All values below are estimates from a machine-learned model of what the named method would give, not calculations or measurements. Some random noise has been added.

When a defect pair in bulk 2H-MoS2 with the Ni_Mo substitutional defect next to one Ta atom in an interstitial position (remark: all defects neutral) is treated with estimated HSE06, the pairwise binding energy is 5.1 eV.
[estimated HSE06] The pair binding energy (energy of the isolated neutral defects minus that of the neutral pair) for the Al interstitial with substitutional Mo on the In site as its nearest neighbour in bixbyite In2O3 is -1.71 eV.
For the pair stabilization energy (energy saved by combining two neutral defects into a neutral complex) for one Ta atom in an interstitial position as a nearest neighbour of P at a site normally held by Ge in SiGe, ordered as zinc blende (the real alloy is random), the estimated HSE06 value is 0.4 eV.
We report the estimated HSE06 binding energy (energy released when two neutral defects form a neutral pair) for an interstitial Cr atom and substitutional Re side by side in germanium as about 1.9 eV.
